Surrogate-model predictions for materials that may not exist (not first-principles results).

[ML-r2SCAN+rVV10 with HSE06 band edges] Cu3VSe4(100) on a cubic GeTe(100) substrate: valence offset (film less substrate) = -0.86 eV
[ML-r2SCAN] CuPtLa [R32]: mean linear thermal expansion at 300 K = 10.9 ppm/K
[ML-r2SCAN] CsGe2I5 [C2/m]: electronic permittivity = 7.74
[ML-r2SCAN] Pt2Pd3MoCo3Ti [R-3m], V_Pt[0], Pt-rich: formation energy = 2.45 eV
[ML-RPBE] ordered Cs0.375K0.5Rb0.125MgP [P4mm], (102) facet: adsorption energy of C by RPBE = 3.83 eV
[ML-r2SCAN+rVV10 with HSE06 band edges] WSe2 monolayer in contact with Fe(100) (remark: this method failed a lab check): electron barrier = 0.50 eV
[ML-r2SCAN] Ga3Ni16Pt8 [P4/mmm], (001) surface: work function = 4.89 eV
[ML-r2SCAN] Sc4SiCTe [Cmcm]: plasma frequency = 2.36 eV
[ML-RPBE] Al4FeCr [P4/mmm], (001) facet: adsorption energy of COOH by RPBE = -1.40 eV
[ML-r2SCAN] PbCdLi2 [F-43m] (remark: without LO-TO splitting): highest zone-center phonon frequency = 285 cm⁻¹
[ML-r2SCAN] HoWO4Br [P-1]: electronic permittivity by r2SCAN = 3.58
[ML-r2SCAN] Sc2Al2Ge3 [C2/m], (10-1) surface: surface energy = 0.83 J/m²